Machine-learning estimates, not calculations

formula  theory  remark  work of separation [J m⁻²]
RuB2(001)/CrN(100) junction  ML-estimated r2SCAN+rVV10  this method failed a lab check: work of separation  3.26
ferroelectric orthorhombic ZrO2(110)/YFeO3(100) junction  ML-estimated r2SCAN+rVV10  -  2.45
LiC(011)/CuRhO2(11-20) junction  ML-estimated r2SCAN+rVV10  -  2.03
ThN(111)/Ru4Si3(001) junction  ML-estimated r2SCAN+rVV10  -  3.93
Tc(0001)/Cu2ZnGeSe4(101) junction  ML-estimated r2SCAN+rVV10  this method failed a lab check: work of separation  2.58
PdGa(110)/Ag(110) junction  ML-estimated r2SCAN+rVV10  -  2.29
YPt3(100)/PtO2(010) junction  ML-estimated r2SCAN+rVV10  this method failed a lab check: work of separation  3.85
MoC(10-10)/LaCuO2(01-12) junction  ML-estimated r2SCAN+rVV10  this method failed a lab check: work of separation  1.35
LuMg(100)/RbCaF3(110) junction  ML-estimated r2SCAN+rVV10  this method failed a lab check: work of separation  1.23
Im-3m W(100) on Pnnm CuSe2(010)  ML-estimated r2SCAN+rVV10  -  3.73
Pd4S(001)/CaGeN2(100) junction  ML-estimated r2SCAN+rVV10  this method failed a lab check: work of separation  2.29
Fm-3m Ir(111) on R-3 ZnTiO3(0001)  ML-estimated r2SCAN+rVV10  this method failed a lab check: work of separation  1.31
P-3m1 HfSe2(0001) on P-3m1 MgBr2(0001)  ML-estimated r2SCAN+rVV10  -  0.22
C2/m TiO(201) on Pm-3m TiTc(110)  ML-estimated r2SCAN+rVV10  -  3.25
TiAl(001)/Sr4As2O(001) junction  ML-estimated r2SCAN+rVV10  this method failed a lab check: work of separation  1.24
SrHg(100)/tetragonal HfO2(100) junction  ML-estimated r2SCAN+rVV10  this method failed a lab check: work of separation  1.19